Properties predicted by machine learning for known or invented materials (not first-principles results).

Calculations on CdSnAs2(100) on top of Ca2SnO4(111) with ML-r2SCAN+rVV10 with HSE06 band edges yield a valence band offset of CdSnAs2 with respect to Ca2SnO4 of 2.80 eV.

With ML-r2SCAN+rVV10 with HSE06 band edges, we obtain for YScO3(100) on top of Li2S(110) a valence band offset of YScO3 with respect to Li2S of -1.11 eV.

Calculations on Ga2Se3(010) on top of La2Hf2O7(110) with ML-r2SCAN+rVV10 with HSE06 band edges yield a valence band offset of Ga2Se3 with respect to La2Hf2O7 of 2.22 eV.

Calculations on Ba3V2O8(01-12) on top of BaZnF4(010) with ML-r2SCAN+rVV10 with HSE06 band edges yield a valence band offset of Ba3V2O8 with respect to BaZnF4 of 2.04 eV.

With ML-r2SCAN+rVV10 with HSE06 band edges, we obtain for P-3m1 CaZn2As2(0001) on Cmc21 Gd3GaO6(110) (remark: 4f levels left out) a valence band offset of CaZn2As2 with respect to Gd3GaO6 of 3.15 eV.

Calculations on FeAs2(010) on top of GaP(100), coincidence cell 2 with ML-r2SCAN+rVV10 with HSE06 band edges yield a valence band offset of FeAs2 with respect to GaP of -0.06 eV.

With ML-r2SCAN+rVV10 with HSE06 band edges, we obtain for Cmc21 K2S3(100) on P-3m1 Ba3MgNb2O9(10-12) a valence band offset of K2S3 with respect to Ba3MgNb2O9 of 2.24 eV.

With ML-r2SCAN+rVV10 with HSE06 band edges, we obtain for PbF2(111) on top of rhombohedral Al2O3(01-12) a valence band offset of PbF2 with respect to Al2O3 of -0.25 eV.

With ML-r2SCAN+rVV10 with HSE06 band edges, we obtain for Ge4As2Te7(0001) on top of cubic CdS(110) a valence band offset of Ge4As2Te7 with respect to CdS of 1.66 eV.

Calculations on MoSe2(0001) on top of SnO2(110), coincidence cell 2 with ML-r2SCAN+rVV10 with HSE06 band edges yield a valence band offset of MoSe2 with respect to SnO2 of 3.03 eV.

With ML-r2SCAN+rVV10 with HSE06 band edges, we obtain for cubic GaN(110) on top of LaOBr(001) a valence band offset of GaN with respect to LaOBr of 1.57 eV.

With ML-r2SCAN+rVV10 with HSE06 band edges, we obtain for cubic ZnS(110) on top of cubic C(100) a valence band offset of ZnS with respect to C of -1.05 eV.

Calculations on Fm-3m Ar(100) on Fm-3m YN(100) with ML-r2SCAN+rVV10 with HSE06 band edges yield a valence band offset of Ar with respect to YN of -7.09 eV.

With ML-r2SCAN+rVV10 with HSE06 band edges, we obtain for CdF2(111) on top of CuGaSe2(101), coincidence cell 2 a valence band offset of CdF2 with respect to CuGaSe2 of -4.19 eV.

With ML-r2SCAN+rVV10 with HSE06 band edges, we obtain for YNbO4(22-1) on top of ZnO(11-20) a valence band offset of YNbO4 with respect to ZnO of -0.63 eV.

With ML-r2SCAN+rVV10 with HSE06 band edges, we obtain for Fm-3m BaSe(100) on Fddd InOF(100) a valence band offset of BaSe with respect to InOF of 2.57 eV.

With ML-r2SCAN+rVV10 with HSE06 band edges, we obtain for BiAlO3(11-20) on top of SrTiO3(100) a valence band offset of BiAlO3 with respect to SrTiO3 of -0.13 eV.

With ML-r2SCAN+rVV10 with HSE06 band edges, we obtain for YNiBi(110) on top of SrS(100) a valence band offset of YNiBi with respect to SrS of 2.88 eV.

With ML-r2SCAN+rVV10 with HSE06 band edges, we obtain for Bi2O2Te(101) on top of CaPtF6(11-20) a valence band offset of Bi2O2Te with respect to CaPtF6 of 3.63 eV.

Calculations on Ca2ZnN2(001) on top of hexagonal MoS2(0001) with ML-r2SCAN+rVV10 with HSE06 band edges yield a valence band offset of Ca2ZnN2 with respect to MoS2 of 0.75 eV.

Calculations on BaF2(111) on top of Ge(111) with ML-r2SCAN+rVV10 with HSE06 band edges yield a valence band offset of BaF2 with respect to Ge of -5.52 eV.

With ML-r2SCAN+rVV10 with HSE06 band edges, we obtain for CaMoO4(001) on top of Cu2ZnSnS4(001) a valence band offset of CaMoO4 with respect to Cu2ZnSnS4 of -3.42 eV.

With ML-r2SCAN+rVV10 with HSE06 band edges, we obtain for P4/nmm LaOBr(001) on P-421m BaS3(001) a valence band offset of LaOBr with respect to BaS3 of -1.24 eV.

With ML-r2SCAN+rVV10 with HSE06 band edges, we obtain for K2MgH4(001) on top of SrGeO3(10-1) a valence band offset of K2MgH4 with respect to SrGeO3 of 2.86 eV.

With ML-r2SCAN+rVV10 with HSE06 band edges, we obtain for NaI(110) on top of Na2HgO2(110) a valence band offset of NaI with respect to Na2HgO2 of 0.33 eV.

Calculations on CoCr2O4(110) on top of NiO(100) with ML-r2SCAN+rVV10 with HSE06 band edges yield a valence band offset of CoCr2O4 with respect to NiO of -0.04 eV.

Calculations on cubic GeTe(111) on top of Bi2Se3O10(100) with ML-r2SCAN+rVV10 with HSE06 band edges yield a valence band offset of GeTe with respect to Bi2Se3O10 of 4.30 eV.

With ML-r2SCAN+rVV10 with HSE06 band edges, we obtain for Ba2HfS4(001) on top of SrO(100), coincidence cell 2 a valence band offset of Ba2HfS4 with respect to SrO of 0.64 eV.

With ML-r2SCAN+rVV10 with HSE06 band edges, we obtain for Pm-3m BaSnO3(100) on Pna21 ZnGeN2(010) a valence band offset of BaSnO3 with respect to ZnGeN2 of -1.15 eV.

With ML-r2SCAN+rVV10 with HSE06 band edges, we obtain for V2MoO8(100) on top of BaZnOS(001), coincidence cell 2 a valence band offset of V2MoO8 with respect to BaZnOS of -1.56 eV.

With ML-r2SCAN+rVV10 with HSE06 band edges, we obtain for ZnAl2Se4(100) on top of TeO3(01-12) a valence band offset of ZnAl2Se4 with respect to TeO3 of 2.50 eV.

With ML-r2SCAN+rVV10 with HSE06 band edges, we obtain for R-3 MgTiO3(0001) on P21/m HfSe3(101) a valence band offset of MgTiO3 with respect to HfSe3 of -1.76 eV.